Surrogate-model predictions

[ML-estimated r2SCAN+rVV10] orthorhombic BiVO₄ (010) deposited on Cr₂O₃ (011̄2): work of separation = 1.75 J/m²